Surrogate-model predictions

Within ML-r²SCAN+rVV10, P4/mbm Nb3Si2(100) on P-1 Te3SeO8(001) (remark: this method failed a lab check: work of separation) is found to have a work of separation of 3.25 J/m2.

Within ML-r²SCAN+rVV10, Rh(001) on top of CrB-structured VB(111) (remark: this method has passed no lab check, and failed one on pairs that react) is found to have a work of separation of 5.86 J/m2.

Within ML-r²SCAN+rVV10, Sc$_2$Te$_3$(001)/AgBr(100) is found to have a work of separation of 0.65 J/m2.

Within ML-r²SCAN+rVV10, P63/mmc Ti2InN(0001) on Pm-3n Nb3Sn(111) is found to have a work of separation of 3.89 J/m2.

Cu$_2$HgGeS$_4$(110)/Ga$_2$Se$_3$(010) was studied in ML-r²SCAN+rVV10, where its work of separation equals 0.86 J/m2.

Ni(001) on top of rhombohedral perovskite-structured LaAlO$_3$(10$\bar{1}$4) was studied in ML-r²SCAN+rVV10 (remark: this method failed a lab check: a work of adhesion's change between two substrates), where its work of separation equals 1.63 J/m2.

perovskite CaSnO$_3$(001)/Ga$_2$AsP(112) [zincblende (110)] was studied in ML-r²SCAN+rVV10, where its work of separation equals 1.39 J/m2.

Within ML-r²SCAN+rVV10, YPt$_3$(110)/InGaP$_2$(112) [zincblende (110)] (remark: this method failed a lab check: work of separation) is found to have a work of separation of 3.44 J/m2.

Mg(0001) on MoO2(−101) (tugarinovite structure) was studied in ML-r²SCAN+rVV10 (remark: this method has passed no lab check, and failed one on pairs that react), where its work of separation equals 2.07 J/m2.

Within ML-r²SCAN+rVV10, LaRu$_2$(100)/PdSe$_2$(001) (remark: this method failed a lab check: work of separation) is found to have a work of separation of 2.81 J/m2.

Fm-3m PtIn2(111) on P63/mmc RhTe(10-11) was studied in ML-r²SCAN+rVV10, where its work of separation equals 1.68 J/m2.

Within ML-r²SCAN+rVV10, Ta$_2$C(01$\bar{1}$1)/MgCl$_2$(0001) (remark: this method failed a lab check: work of separation) is found to have a work of separation of 0.31 J/m2.

Within ML-r²SCAN+rVV10, CoGe$_2$(201)/NiF$_2$(100) (remark: this method failed a lab check: work of separation) is found to have a work of separation of 0.5 J/m2.

Within ML-r²SCAN+rVV10, P4/nmm BaHI(001) on P-6m2 GaSe(0001) is found to have a work of separation of 0.16 J/m2.

Within ML-r²SCAN+rVV10, ZrGe(010)/Rh(111) is found to have a work of separation of 4.17 J/m2.

Nb$_4$AlC$_3$(0001)/LaH$_2$(111) was studied in ML-r²SCAN+rVV10, where its work of separation equals 2.21 J/m2.